Neural-network predictions.

Q: What does ML-DFT (r2SCAN) give for cubic Sc₆Nb₂CS [Fm3̄m]?
A: The absorption cross section per particle volume (C_abs/V) for a small sphere immersed in water, 700 to 1350 nm is 5.7 μm²/μm³.

Q: What does ML-r2SCAN and HSE06 give for monoclinic CsLaP₄O₁₂ [P2₁]?
A: The refractive index is 1.58.